# Properties predicted by machine learning (not simulated directly)

Tl₃FeMoF₉ (P1̄)
functional: ML-r2SCAN+U
formation enthalpy: -2.44 eV per atom

Cu2ZnCdTe4 (I-4), Cu migration by the interstitial mechanism, path: the easiest
functional: ML-r2SCAN+rVV10 on a learned potential's paths
migration barrier: 0.20 eV

Sn(100) on ZrO2(111) (baddeleyite structure)
functional: ML-r2SCAN+rVV10
remark: this method failed a lab check
work of separation (WoS): 0.52 J/m^2

Zn (Fm3̄m), dilute Si impurity
functional: ML-r²SCAN
heat of solution with respect to the pure elemental solute: 0.87 eV

Cu(C₄H₄N₂)(SCN) (P2₁), O-on-N substitution (O(N))
functional: ML-DD-RSH-CAM
remark: further charges may be stable
(0/+) level relative to the valence band maximum: 2.10 eV

Cd₂Ga₂Te₅ (130) (C2)
functional: ML-r²SCAN
DFT-r2SCAN H₂O adsorption energy: -0.86 eV

InSb/InAs heterojunction on a (001) InP substrate
functional: ML-HSE06 with spin–orbit coupling
remark: this method failed a lab check
conduction band offset of InAs with respect to InSb: -0.58 eV

BaCa₄Nb₁₂ (100) (Im3̄)
functional: ML-r²SCAN
WF: 2.77 eV